Surrogate-model predictions for materials that may not exist:

crystal	method	remark	eWF [eV]
crystalline Pd<sub>3</sub>Tl on top of a-HfO<sub>2</sub>	ML-DFT-r2SCAN	a learned potential made the glass; this method failed a lab check	4.89
Ba<sub>3</sub>Ag on top of a-HfO<sub>2</sub>	ML-DFT-r2SCAN	a learned potential made the glass; this method failed a lab check	3.24